SrScPd2P2 [P6_3/mmc] | ML-r2SCAN | imaginary part of the dielectric constant due to interband transitions at 0.5 eV 16
La2PtAg3Pb4 [P-4m2] | ML-r2SCAN | cohesion energy calculated with SO coupling 3.4 eV/atom
Zr2PtB [R-3m] | ML-r2SCAN | reflectance at the dip minimum 41 %
Th3Al14Pd2Au21 [P2_1/m] | ML-r2SCAN | stiffness matrix element C66 45 GPa